Surrogate-model predictions

We ran ML-predicted r²SCAN+rVV10 on a HfSe2 (0001) (P-3m1)/K2PdCl6 (111) (Fm-3m) stack and found that its work of separation is 0.2 J/m².
We ran ML-predicted r²SCAN+rVV10 on a TaSi2 (0001) (P6_422)/Co2B (101) (I4/mcm) stack and found that its work of separation is 4.4 J/m².
When R-3m Sb(01-15) on Im-3m Fe(110) is calculated with ML-predicted r²SCAN+rVV10, the work of separation is 2.3 J/m².
We ran ML-predicted r²SCAN+rVV10 on a Pt2Ge3 (100) (Pnma)/CoSn2 (101) (I4/mcm) stack and found that its work of separation is 2.2 J/m².
When a Na2Se (111) (Fm-3m)/ThCu2P2 (0001) (P-3m1) stack is calculated with ML-predicted r²SCAN+rVV10, the work of separation is 0.5 J/m².
We ran ML-predicted r²SCAN+rVV10 on I41/amd Mo2N(001) on P4/mbm Ta3B2(110) and found that its work of separation is 4.4 J/m².
We ran ML-predicted r²SCAN+rVV10 on the interface between Ce (001) and B2O3 (01−11) (remark: this method failed a lab check: a work of adhesion's change between two substrates) and found that its work of separation is 0.9 J/m².
When an YN (100) (Fm-3m)/BAs (110) (F-43m) stack is calculated with ML-predicted r²SCAN+rVV10, the work of separation is 0.7 J/m².
We ran ML-predicted r²SCAN+rVV10 on the interface between Au (111) and ZnF2 (110) (remark: this method failed a lab check: a work of adhesion's change between two substrates) and found that its work of separation is 0.5 J/m².
When Fd-3m MgSc2S4(100) on Pna21 ZnGeN2(010) is calculated with ML-predicted r²SCAN+rVV10, the work of separation is 1.3 J/m².
We ran ML-predicted r²SCAN+rVV10 on a LaZn (110) (Pm-3m)/Ag2BaSnS4 (001) (I222) stack (remark: this method failed a lab check: work of separation) and found that its work of separation is 1.8 J/m².
When a Co2MnSi (110) (Fm-3m)/Xe (100) (Fm-3m) stack is calculated with ML-predicted r²SCAN+rVV10 (remark: this method failed a lab check: work of separation), the work of separation is 0.3 J/m².
When a TaRu (111) (P4/mmm)/Hf3Al3C5 (0001) (P6_3/mmc) stack is calculated with ML-predicted r²SCAN+rVV10, the work of separation is 3.7 J/m².
We ran ML-predicted r²SCAN+rVV10 on an Y2C3 (110) (I-43d)/Pb2ZrTiO6 (100) (I4mm) [perovskite (110)] stack (remark: this method failed a lab check: work of separation) and found that its work of separation is 2.5 J/m².
When a Ru2Si (001) (Pnma)/Nb3Pt (100) (Pm-3n) stack is calculated with ML-predicted r²SCAN+rVV10, the work of separation is 4.6 J/m².
When C2/m Pt3Si(11-1) on Fd-3m LaRh2(111) is calculated with ML-predicted r²SCAN+rVV10, the work of separation is 3.4 J/m².